Properties predicted by machine learning for real and hypothetical materials (not first-principles results)

* Ba3PtAg2 in P4/mmm: ML-r²SCAN permittivity at 633 nm (ε1) 7
* ScSi2 in I41/amd: ML-r²SCAN permittivity at 633 nm (ε1) -1
* Zr3ScMo5W3 in P21/m: ML-r²SCAN permittivity at 633 nm (ε1) -1
* PdPtBe2 in Fm-3m: ML-r²SCAN permittivity at 633 nm (ε1) -8